HoRuGe2 [Immm]
functional: ML-DFT (r2SCAN)
absorption of a small sphere in water (700 to 1350 nm): 6.11 μm²/μm³

LaGaGe [I4/mmm]
functional: ML-DFT (r2SCAN)
absorption of a small sphere in water (700 to 1350 nm): 5.43 μm²/μm³

CsNi2As2 [I4/mmm]
functional: ML-DFT (r2SCAN)
absorption of a small sphere in water (700 to 1350 nm): 9.5 μm²/μm³

TiNb3C4 [Pmc21]
functional: ML-DFT (r2SCAN)
absorption of a small sphere in water (700 to 1350 nm): 7.73 μm²/μm³

CoMg6Si2 [P-62m]
functional: ML-DFT (r2SCAN)
absorption of a small sphere in water (700 to 1350 nm): 3.82 μm²/μm³

Zr3Mg2CuGa3 [P-62m]
functional: ML-DFT (r2SCAN)
absorption of a small sphere in water (700 to 1350 nm): 4.39 μm²/μm³

MnAu2 [P6/mmm]
functional: ML-DFT (r2SCAN)
absorption of a small sphere in water (700 to 1350 nm): 5.42 μm²/μm³

GdAuGe [P63mc]
functional: ML-DFT (r2SCAN)
absorption of a small sphere in water (700 to 1350 nm): 2.51 μm²/μm³

Sr2Ni4GeAs3 [P-4m2]
functional: ML-DFT (r2SCAN)
absorption of a small sphere in water (700 to 1350 nm): 7.63 μm²/μm³

Bi2VZn [P4/mmm]
functional: ML-DFT (r2SCAN)
absorption of a small sphere in water (700 to 1350 nm): 3.64 μm²/μm³

Zr2AsN [P63/mmc]
functional: ML-DFT (r2SCAN)
absorption of a small sphere in water (700 to 1350 nm): 4.73 μm²/μm³

Mg3Ni2Ga [Fd-3m]
functional: ML-DFT (r2SCAN)
absorption of a small sphere in water (700 to 1350 nm): 4.25 μm²/μm³

KCd4Rh2Au [R-3m]
functional: ML-DFT (r2SCAN)
absorption of a small sphere in water (700 to 1350 nm): 6.51 μm²/μm³

Cd3Cu6Ge5Ir4O26 [I-42m]
functional: ML-r2SCAN+rVV10
absorption of a small sphere in water (700 to 1350 nm): 4.74 μm²/μm³

ScIr4Ga6 [P-6m2]
functional: ML-DFT (r2SCAN)
absorption of a small sphere in water (700 to 1350 nm): 4.35 μm²/μm³

Na2Ca2Ta3O10 [I4/mmm]
functional: ML-DFT (r2SCAN)
absorption of a small sphere in water (700 to 1350 nm): 20.6 μm²/μm³